Machine-learning estimates, not calculations

Compound & Method & Remark & Result \\
\hline
indium monoselenide (0001) [P6₃/mmc] covered by B1 potassium iodide (100) & surrogate r2SCAN+rVV10 & - & work of separation (WoS) 0.2 J/m² \\
Pnma ThSe2(100) on Fm-3m K2O(110) & surrogate r2SCAN+rVV10 & - & work of separation (WoS) 0.45 J/m² \\
zinc(0001) coating on Si-terminated A15-structured trivanadium silicide (111) & surrogate r2SCAN+rVV10 & this method has passed no lab check, and failed one on pairs that react & interfacial cleavage energy 2.46 J/m² \\
cubic yttrium monoselenide (100) covered by antiperovskite Ti₃InN(110) & surrogate r2SCAN+rVV10 & - & work of separation (WoS) 2.29 J/m² \\
tetragonal barium tungstate (001) covered by cubic silicon(100) & surrogate r2SCAN+rVV10 & - & work of separation (WoS) 0.82 J/m² \\
tetragonal tungsten disilicide (110) covered by hexagonal tantalum disulfide (0001) & surrogate r2SCAN+rVV10 & - & work of separation (WoS) 1.33 J/m² \\
cubic Ca₃SnO(100) covered by half-Heusler yttrium platinum antimonide (100) & surrogate r2SCAN+rVV10 & - & work of separation (WoS) 1.22 J/m² \\
anti-Ruddlesden–Popper Ca₄Bi₂O(001) covered by rhombohedral nickel carbide (10-14) & surrogate r2SCAN+rVV10 & this method failed a lab check: work of separation & work of separation (WoS) 1.91 J/m² \\
cubic thorium mononitride (111) covered by CsCl-type PrHg(111) & surrogate r2SCAN+rVV10 & - & work of separation (WoS) 1.98 J/m² \\
tetragonal titanium trialuminide (101) covered by cubic cobalt disilicide (111) & surrogate r2SCAN+rVV10 & - & work of separation (WoS) 3.39 J/m² \\
tetragonal niobium phosphide (101) covered by tetragonal SrGa₄(112) & surrogate r2SCAN+rVV10 & - & work of separation (WoS) 1.97 J/m² \\
I4/mcm TiSb2(110) on F-43m AlP(110) & surrogate r2SCAN+rVV10 & this method failed a lab check: work of separation & work of separation (WoS) 1.06 J/m² \\